ZrMgLa$_2$O$_6$ in P$\bar{1}$ (at 300 K) was studied in ML-DFT (r2SCAN), where its isotopically pure lattice thermal conductivity equals 3.15 W/(m K). Ag$_4$GaAlY$_2$O$_8$ in P$\bar{3}$m1 (at 300 K) was studied in ML-DFT (r2SCAN), where its isotopically pure lattice thermal conductivity equals 8.1 W/(m K). AgIrPO4 in I-4 (at 300 K) was studied in ML-DFT (r2SCAN), where its isotopically pure lattice thermal conductivity equals 2.49 W/(m K). Zn$_3$Y$_4$Sb$_2$Se$_{12}$ in Fd$\bar{3}$m (at 300 K) was studied in ML-r²SCAN+rVV10, where its isotopically pure lattice thermal conductivity equals 1.15 W/(m K). MoMgSe$_4$ in P$\bar{6}$m2 (at 300 K) was studied in ML-r²SCAN+rVV10, where its isotopically pure lattice thermal conductivity equals 17.6 W/(m K). Within ML-DFT (r2SCAN), Cu2NiGeS4 in C2 (at 300 K) is found to have an isotopically pure lattice thermal conductivity of 8.0 W/(m K). Cs3NaW2S8 in P-3m1 was studied in ML-DFT (r2SCAN), where its mean lattice thermal conductivity with one isotope of each element at 300 K by the Boltzmann equation in r2SCAN equals 0.39 W/(m K). Sr2YGaO5 in Ima2 was studied in ML-DFT (r2SCAN), where its mean lattice thermal conductivity with one isotope of each element at 300 K by the Boltzmann equation in r2SCAN equals 2.49 W/(m K). AgTlTe$_3$ in C2/c (at 300 K) was studied in ML-r²SCAN+rVV10, where its isotopically pure lattice thermal conductivity equals 0.33 W/(m K). Within ML-DFT (r2SCAN), LaGa3HO5 in C2/m (temperature: 300) is found to have a mean lattice thermal conductivity with one isotope of each element at 300 K by the Boltzmann equation in r2SCAN of 3.18 W/(m K). Within ML-DFT (r2SCAN), Ni$_2$CuO$_3$ in C2/c (temperature: 300) is found to have a mean lattice thermal conductivity with one isotope of each element at 300 K by the Boltzmann equation in r2SCAN of 17.2 W/(m K). Zn$_4$RbP$_3$ in P4/mmm was studied in ML-r²SCAN+rVV10, where its mean lattice thermal conductivity with one isotope of each element at 300 K by the Boltzmann equation in r2SCAN equals 2.40 W/(m K). V2Pd3Se8 in Pbam (at 300 K) was studied in ML-DFT (r2SCAN), where its isotopically pure lattice thermal conductivity equals 6.9 W/(m K). Ba$_6$CaThB$_6$O$_{18}$ in R$\bar{3}$ (temperature: 300) was studied in ML-DFT (r2SCAN), where its mean lattice thermal conductivity with one isotope of each element at 300 K by the Boltzmann equation in r2SCAN equals 1.13 W/(m K). Within ML-DFT (r2SCAN), PuCe$_2$Sr$_3$N$_6$ in C2/m is found to have a mean lattice thermal conductivity with one isotope of each element at 300 K by the Boltzmann equation in r2SCAN of 5.1 W/(m K). Within ML-r²SCAN+rVV10, TeRhSeIO$_5$ in P3m1 (at 300 K) is found to have an isotopically pure lattice thermal conductivity of 4.4 W/(m K).